Formula; Space group; Case; Functional; Formation energy [eV]
monoclinic InGe₃N₃; C2/m; neutral N vacancy, N-rich; ML-DFT (r2SCAN); 1.23
MnSiP5; Cm; neutral Si vacancy, Si-rich; ML-r²SCAN+rVV10; 2.58
Na3Sr2Cu7Se7; I-4; neutral Cu vacancy, Cu-rich; ML-DFT (r2SCAN); -0.43
monoclinic PbCu₂₃GeAs₇S₃₂; Cm; neutral Cu vacancy, Cu-rich; ML-DFT (r2SCAN); 0.27
Si6S5; C2/m; neutral S vacancy, S-rich; ML-r²SCAN+rVV10; 2.78
tetragonal Cu₃CdO₂; P4̄m2; neutral O vacancy, O-rich; ML-DFT (r2SCAN); 2.36
hexagonal Sc₂NiGe₃; P6/mmm; neutral Ge vacancy, Ge-rich; ML-DFT (r2SCAN); 1.13
MgAlP; Pnma; neutral Al vacancy, Al-rich; ML-DFT (r2SCAN); 0.10
orthorhombic SrFeSi₂O₆; C222₁; neutral Fe vacancy, Fe-rich; ML-r²SCAN+U; 2.57
orthorhombic Sr₂Pt₂Al; Ibam; neutral Sr vacancy, Sr-rich; ML-DFT (r2SCAN); 2.08
cubic Ca₃YAsSe₃; I4̄3m; neutral Se vacancy, Se-rich; ML-r²SCAN+rVV10; 5.09
monoclinic TlTaOBr₄; C2; neutral Br vacancy, Br-rich; ML-r²SCAN+rVV10; 2.44